Surrogate-model predictions

## 2H-MoS2, complex of substitutional Cu on the Mo sublattice and Se in place of one S atom
surrogate HSE06 results
binding energy (positive if they attract) (Cu_Mo(0) + Se_S(0) → Cu_Mo–Se_S(0)): 0.13 eV